At the ML-HSE06 + SOC level, AlSb/In0.9375Ga0.0625P on InAs(110) (remark: this method failed a lab check) shows a valence band offset Ev(AlSb) − Ev(In0.9375Ga0.0625P) of 0.5 eV.
At the ML-HSE06 + SOC level, Si0.875Ge0.125/GaAs on InAs(110) (remark: this method failed a lab check) shows a valence band offset Ev(Si0.875Ge0.125) − Ev(GaAs) of 0.0 eV.